Neural-network predictions:

| Crystal | Symmetry | System | Theory | E_surf [J m-2] |
|---|---|---|---|---|
| Cr1 Ge6 Zr1 | P4/mmm | (112) slab | ML-r²SCAN+rVV10 | 1.03 |
| Ba1 O10 W3 | P2₁/c | (011) slab | ML-DFT (r2SCAN) | 0.51 |
| As1 La1 P1 Pd2 | Cmmm | (100) slab | ML-DFT (r2SCAN) | 1.02 |
| BaYIn3Ga3 | Pm | (010) surface | ML-r²SCAN+rVV10 | 0.85 |
| Ba4 Ru1 Si1 | P4/nmm | (001) slab | ML-DFT (r2SCAN) | 0.23 |
| Ca5 Ge6 O21 Te2 | P2₁/c | (101) slab | ML-DFT (r2SCAN) | 0.85 |
| Tc2SiAl | P-3m1 | (01-13) surface | ML-DFT (r2SCAN) | 2.24 |
| As1 Ga2 Sb1 | Pna2₁ | (320) slab | ML-r²SCAN+rVV10 | 0.68 |
| Y2O2(SeO3) | P21/c | (010) surface | ML-DFT (r2SCAN) | 0.71 |
| HgGa2SiN4 | I-4 | (102) surface | ML-DFT (r2SCAN) | 1.71 |
| NbCuIn2 | P4/mmm | (101) surface | ML-DFT (r2SCAN) | 1.35 |
| Al1 Ge2 Tm2 | C2/m | (110) slab | ML-DFT (r2SCAN) | 1.18 |
| Bi1 Ga2 P1 | I4̄2d | (110) slab | ML-DFT (r2SCAN) | 0.57 |
| As4 In3 Sb1 | I4̄2m | (112) slab | ML-r²SCAN+rVV10 | 0.53 |
| Al1 Cd1 K1 P2 | P2/m | (001) slab | ML-DFT (r2SCAN) | 0.41 |
| Li2PbZnSe4 | I-4 | (101) surface | ML-r²SCAN+rVV10 | 0.49 |
| Co1 Ir3 Y2 | R3̄m | (0001) slab | ML-DFT (r2SCAN) | 2.00 |
| As1 Ca1 Na1 | P1 | (13̄4) slab | ML-DFT (r2SCAN) | 0.63 |
| Sc2 Zn1 Zr1 | Fm3̄m | (331) slab | ML-DFT (r2SCAN) | 1.47 |
| Cr1 La1 Mn1 O8 Sr3 | P2₁ | (011) slab | ML-r²SCAN+U | 1.19 |
| Sc4As3Te | Cmmm | (131) surface | ML-DFT-PBEsol | 0.68 |
| Pt4 Si1 Sn1 | R3̄m | (011̄2) slab | ML-DFT (r2SCAN) | 1.27 |
| YTa2Si2 | P4/mbm | (221) surface | ML-DFT (r2SCAN) | 2.18 |
| Ba1 Mg1 S2 | I4̄2d | (102) slab | ML-DFT (r2SCAN) | 0.56 |